graphite/MoTe2 monolayer; ML-r2SCAN+rVV10 with HSE06 band edges (remark: this method failed a lab check); Ec − EF at the interface: 0.85 eV
Td-MoTe2/GeSe monolayer; ML-r2SCAN+rVV10 with HSE06 band edges (remark: this method failed a lab check); Ec − EF at the interface: 1.50 eV
Zn(0001)/InSe monolayer; ML-r2SCAN+rVV10 with HSE06 band edges (remark: this method failed a lab check); Ec − EF at the interface: 0.21 eV
CoSi2(110)/Bi2Te3 monolayer; ML-r2SCAN+rVV10 with HSE06 band edges (remark: this method failed a lab check); Ec − EF at the interface: -0.61 eV
monolayer MoSSe (Se side down) on Nb2CS2; ML-r2SCAN+rVV10 with HSE06 band edges (remark: this method failed a lab check); Ec − EF at the interface: 1.73 eV
Ir(100)/antimonene monolayer; ML-r2SCAN+rVV10 with HSE06 band edges (remark: this method failed a lab check); Ec − EF at the interface: 1.00 eV
As(0001)/WSi2N4 monolayer; ML-r2SCAN+rVV10 with HSE06 band edges (remark: this method failed a lab check); Ec − EF at the interface: 1.50 eV
HfN(100)/PbI2 monolayer; ML-r2SCAN+rVV10 with HSE06 band edges (remark: this method failed a lab check); Ec − EF at the interface: 0.51 eV
Sn(100)/α-In2Se3 monolayer (octahedral In down); ML-r2SCAN+rVV10 with HSE06 band edges (remark: this method failed a lab check); Ec − EF at the interface: -0.46 eV
monolayer SnO on Ca2N; ML-r2SCAN+rVV10 with HSE06 band edges (remark: this method failed a lab check); Ec − EF at the interface: 1.60 eV
graphite/MoSSe monolayer (Se side down); ML-r2SCAN+rVV10 with HSE06 band edges (remark: this method failed a lab check); Ec − EF at the interface: 0.88 eV
monolayer PtTe2 on IrO2(110); ML-r2SCAN+rVV10 with HSE06 band edges (remark: this method failed a lab check); Ec − EF at the interface: 0.81 eV
Td-MoTe2/PtSe2 monolayer; ML-r2SCAN+rVV10 with HSE06 band edges (remark: this method failed a lab check); Ec − EF at the interface: 0.81 eV
monolayer MoS2 on CoSi2(110); ML-r2SCAN+rVV10 with HSE06 band edges (remark: this method failed a lab check); Ec − EF at the interface: 0.58 eV
Bi(0001)/ZrNCl monolayer; ML-r2SCAN+rVV10 with HSE06 band edges (remark: this method failed a lab check); Ec − EF at the interface: 0.19 eV
Pd(111)/h-BN monolayer; ML-r2SCAN+rVV10 with HSE06 band edges (remark: this method failed a lab check); Ec − EF at the interface: 3.26 eV
monolayer α-In2Se3 (tetrahedral In down) on Ag(100); ML-r2SCAN+rVV10 with HSE06 band edges (remark: this method failed a lab check); Ec − EF at the interface: 0.12 eV
monolayer GeSe on Ru(0001); ML-r2SCAN+rVV10 with HSE06 band edges (remark: this method failed a lab check); Ec − EF at the interface: 0.81 eV
Ru(11-20)/arsenene monolayer; ML-r2SCAN+rVV10 with HSE06 band edges (remark: this method failed a lab check); Ec − EF at the interface: 1.05 eV
MoSi2(110)/BiOCl monolayer; ML-r2SCAN+rVV10 with HSE06 band edges (remark: this method failed a lab check); Ec − EF at the interface: -0.45 eV
HfTe2/BiOI monolayer; ML-r2SCAN+rVV10 with HSE06 band edges (remark: this method failed a lab check); Ec − EF at the interface: 0.05 eV
RuAl(110)/phosphorene monolayer; ML-r2SCAN+rVV10 with HSE06 band edges (remark: this method failed a lab check); Ec − EF at the interface: 0.43 eV
In(001)/phosphorene monolayer; ML-r2SCAN+rVV10 with HSE06 band edges (remark: this method failed a lab check); Ec − EF at the interface: 0.35 eV
monolayer phosphorene on Ru(11-20); ML-r2SCAN+rVV10 with HSE06 band edges (remark: this method failed a lab check); Ec − EF at the interface: 0.68 eV